Please note that all values here are machine-learned estimates of the indicated method's results, not actual calculations or measurements. Some random noise has been added.

The table lists the ML-estimated HSE06 pair binding energy (energy of the isolated neutral defects minus that of the neutral pair) for the Ni_Ge substitutional defect next to the Pd_i defect in SiGe (F-43m) as 1.57 eV.
The minimum segregation energy (interface minus semiconductor interior, at the most favourable site) obtained with ML-estimated r2SCAN for one Ti atom in an interstitial position at the interface between Ta2Ni (relaxed from COD 1524530) and Ge(001) (remark: an idealized interface) is -2.6 eV.
We consider N occupying one Si site with one Cd atom in place of a host Si atom as its nearest neighbour in silicon, for which the ML-estimated HSE06 pair dissociation energy (energy needed to split the neutral pair into isolated neutral defects) is 2.19 eV.
With exchange and correlation described by ML-estimated HSE06, the pair dissociation energy (energy needed to split the neutral pair into isolated neutral defects) for a defect pair in Al2O3 (C2/m) with Ta on the Al sublattice next to a single F atom replacing O is -1.03 eV.
For the 1NN complex of Mg occupying one Ge site with the S interstitial in SiGe, the neutral-state binding energy expected from ML-estimated HSE06 is 1.8 eV.
ML-estimated r2SCAN predicts the bulk-to-interface transfer energy (dopant energy at the best interface site minus that in the semiconductor) for the TiPt8/Si(110) interface with the Co interstitial (remark: an idealized interface) to be -1.7 eV.
For a single Ag interstitial attached to the Al4V complex in germanium (remark: all defects neutral), the incremental interstitial binding energy expected from ML-estimated HSE06 is 2.8 eV.
Our ML-estimated r2SCAN+rVV10 estimate of the relaxed separation work (lower of the values for leaving the impurity on the film or on the substrate) for a film of CuPd(110) on β-YF3-type YF3(001) with B at 5.7 atoms per nm² at the interface (remark: this method failed a lab check: a work of adhesion's change between two substrates) is 0.80 J/m².
Based on ML-estimated r2SCAN+rVV10, the relaxed interfacial work of separation for the Sc(0001)/spinel-type MgAl2O4(001) interface with 6.1 atoms of F per square nanometre (remark: this method failed a lab check: a work of adhesion's change between two substrates) is estimated at about 0.60 J/m².
If ML-estimated HSE06 is used for substitutional Mg on the Cd site immediately neighbouring Ag at a site normally held by Cd in zinc-blende CdTe, the resulting pair stabilization energy (energy saved by combining two neutral defects into a neutral complex) is 0.3 eV.
For the pair binding energy (energy of the isolated neutral defects minus that of the neutral pair) for one C atom in place of a host Ge atom directly beside an interstitial Zr atom in SiGe, ordered as zinc blende (the real alloy is random), the ML-estimated HSE06 value is 0.20 eV.
The value we adopt for the ML-estimated HSE06 binding energy (drop in energy from two distant neutral defects to one neutral pair) of rutile SnO2 with the Pt_Sn substitutional defect sitting right next to P occupying one O site is about 1.9 eV.
The ML-estimated HSE06 pair stabilization energy (energy saved by combining two neutral defects into a neutral complex) for one Ag atom in an interstitial position in the first coordination shell of Na substituting for Si in SiGe, ordered as zinc blende (the real alloy is random) is about 2.81 eV.
